thallic sulfide [Cmc2_1, orthorhombic], V_S, at the allowed chemical potentials that minimize its formation energy by ML-r2SCAN+rVV10 with HSE06 band edges (remark: further charges may be stable) → formation energy with Fermi level in mid gap 0.40 eV
ErLiSe2 [R-3m, rhombohedral], Si_Se, at the allowed chemical potentials that minimize its formation energy by ML-r2SCAN+rVV10 with HSE06 band edges (remark: further charges may be stable) → formation energy with Fermi level in mid gap 2.66 eV
AgBaSeF [P4/nmm, tetragonal], Ag_Ba, at the allowed chemical potentials that minimize its formation energy by ML-r2SCAN+rVV10 with HSE06 band edges (remark: further charges may be stable) → formation energy with Fermi level in mid gap 0.72 eV
gallium monosulfide [P-6m2, hexagonal], N_S, at the allowed chemical potentials that minimize its formation energy by ML-r2SCAN+rVV10 with HSE06 band edges (remark: further charges may be stable) → formation energy with Fermi level in mid gap 1.47 eV